tetragonal PdS(101)/rhombohedral RbLaO2(10-14) heterojunction
functional: ML-r2SCAN+rVV10 with HSE06 band edges
E_v(PdS) - E_v(RbLaO2): 0.5 eV

cubic ZrOS(110)/rhombohedral BaNiF6(10-10) heterojunction
functional: ML-r2SCAN+rVV10 with HSE06 band edges
E_v(ZrOS) - E_v(BaNiF6): 3.4 eV

α-Li3N(11-20)/orthorhombic AgCu2PS4(010) heterojunction
functional: ML-r2SCAN+rVV10 with HSE06 band edges
E_v(Li3N) - E_v(AgCu2PS4): 0.7 eV

P63mc PbI2(0001) on Fd-3m Ge(111)
functional: ML-r2SCAN+rVV10 with HSE06 band edges
E_v(PbI2) - E_v(Ge): -2.1 eV

tetragonal K2PtCl4(201)/tetragonal CuInSe2(101) heterojunction
functional: ML-r2SCAN+rVV10 with HSE06 band edges
E_v(K2PtCl4) - E_v(CuInSe2): -1.4 eV

zinc-blende ZnTe(100)/orthorhombic Sr3As4(110) heterojunction
functional: ML-r2SCAN+rVV10 with HSE06 band edges
E_v(ZnTe) - E_v(Sr3As4): 0.1 eV

palmierite-type Ba3P2O8(0001)/cubic ErNiSb(110) heterojunction
functional: ML-r2SCAN+rVV10 with HSE06 band edges
remark: 4f levels left out
E_v(Ba3P2O8) - E_v(ErNiSb): -4.4 eV

cubic SrN2O6(110)/orthorhombic YF3(010) heterojunction
functional: ML-r2SCAN+rVV10 with HSE06 band edges
E_v(SrN2O6) - E_v(YF3): 1.7 eV

orthorhombic Ta3N5(001)/tetragonal Zr3GeO8(001) heterojunction
functional: ML-r2SCAN+rVV10 with HSE06 band edges
E_v(Ta3N5) - E_v(Zr3GeO8): 2.4 eV

monoclinic Al2O3(100)/hexagonal WS2(0001) heterojunction
functional: ML-r2SCAN+rVV10 with HSE06 band edges
E_v(Al2O3) - E_v(WS2): -2.5 eV

monoclinic ZrSe3(001)/tetragonal CuAlS2(101) heterojunction
functional: ML-r2SCAN+rVV10 with HSE06 band edges
E_v(ZrSe3) - E_v(CuAlS2): 0.1 eV

P-3m1 PtS2(0001) on R-3m Sb2Te2Se(0001)
functional: ML-r2SCAN+rVV10 with HSE06 band edges
E_v(PtS2) - E_v(Sb2Te2Se): -0.8 eV